- NiCo2Y3 (space group P4/mmm, #123): ML-r²SCAN reflectance at 450 nm 46.3 %
- CuFr5O2Te (space group P4/mmm, #123): ML-r2SCAN+rVV10 cell volume per atom 38.3 A^3/atom